ML estimates for possibly hypothetical materials:

At the ML-r²SCAN+rVV10 level, Zr<sub>2</sub>MgLi<sub>2</sub>Te<sub>6</sub> (space group C2/c) shows a predicted band gap of 0.50 eV. At the ML-r²SCAN+rVV10 level, Ga<sub>4</sub>CdCu<sub>2</sub>Rh<sub>2</sub>Mn<sub>3</sub> (space group P-4m2) shows a predicted band gap of 0.00 eV. According to ML-r²SCAN+rVV10, Hf5Ti2Cu2Te16 (space group R-3m) has a predicted band gap of 0.00 eV. At the ML-r2SCAN meta-GGA level, Ga<sub>4</sub>CdLiBO<sub>8</sub> (space group P2<sub>1</sub>/m) shows a predicted band gap of 2.17 eV.